According to ML-r2SCAN, SrCuAs (space group P-6m2) has a spectral reflectance R(λ) at 650 nm of 41.5 %. According to ML-r2SCAN, hexagonal Ta4GaGeC2 (space group P-6m2) has a spectral reflectance R(λ) at 650 nm of 53.2 %. At the ML-r2SCAN level, monoclinic PdSn3Au2 (space group C2/m) shows a spectral reflectance R(λ) at 650 nm of 74.0 %. According to ML-r2SCAN, orthorhombic SrZn2Ag10Au5N (space group Imm2) has a spectral reflectance R(λ) at 650 nm of 72.9 %. At the ML-r2SCAN level, Ti5Si (space group P-62m) shows a spectral reflectance R(λ) at 650 nm of 58.7 %. At the ML-r2SCAN level, orthorhombic BaCa10Sn (space group Pmmm) shows a spectral reflectance R(λ) at 650 nm of 65.4 %. According to ML-r2SCAN+rVV10, LiTaBi2PtRh (space group Cmm2) has a spectral reflectance R(λ) at 650 nm of 46.7 %. At the ML-r2SCAN+rVV10 level, tetragonal Bi4Mo9Se2S3 (space group I4/mmm) shows a spectral reflectance R(λ) at 650 nm of 50.0 %.